Neural-network predictions for known or invented materials (not first-principles results):

Formula; Symmetry; Method; Electrical resistivity times electron mean free path (ρ·λ) for transport along the best axis [×10⁻¹⁶ Ω m²]
intermetallic Hf2Pt4Zn5; Fmmm, orthorhombic; ML-r²SCAN; 22
intermetallic NiLaMg4Pt2; Amm2, orthorhombic; ML-r²SCAN; 12
Zr2Pd2Sn; R-3m; ML-r²SCAN; 20
intermetallic La3TiIr; P31m, trigonal; ML-r²SCAN; 22
intermetallic VNi2Bi; I4/mmm, tetragonal; ML-r²SCAN; 12
Ba2SiAg3Pd2Au2; P-4m2, tetragonal; ML-r²SCAN+rVV10; 17
intermetallic MnCu5Ga2; P4/mmm, tetragonal; ML-r²SCAN; 11
intermetallic BaPt; Cmcm, orthorhombic; ML-r²SCAN; 144
V4Zn12Mo3Pt15; C2/m; ML-r²SCAN; 20
strontium nickel rhenium selenide Sr2NiReSe6; I4/m, tetragonal; ML-r²SCAN+U; 45
Y3ZrB7; Cmcm; ML-r²SCAN; 20
Ba2FeNi3As4; P-4m2; ML-r²SCAN; 21
intermetallic Ti3PdPt; I4mm, tetragonal; ML-r²SCAN; 11
Ta8Ti8Nb6Pt7Rh5; P1, triclinic; ML-r²SCAN; 19
AsTeSe3; P21/m, monoclinic; ML-r²SCAN+rVV10; 32
ytterbium titanium tantalum carbide Yb2TiTaC4; P2/m, monoclinic; ML-r²SCAN; 13
intermetallic SrPd2Sn; Pnma, orthorhombic; ML-r²SCAN; 16
intermetallic Zr3Ir4Sn4; Immm, orthorhombic; ML-r²SCAN; 15
Hf21Mn2Hg14Ir7W; R3m; ML-r²SCAN; 23
Se2Pd4AuSn3; P-4m2, tetragonal; ML-r²SCAN; 14
Ba2Pt4SnSb3; P-4m2; ML-r²SCAN; 13
LiTa2Se4; P-3m1; ML-r²SCAN+rVV10; 19
intermetallic Ta2RuNi; P4/mmm, tetragonal; ML-r²SCAN; 8
Ga6Co9Ni4Ge3Ir2; P4/nmm, tetragonal; ML-r²SCAN; 14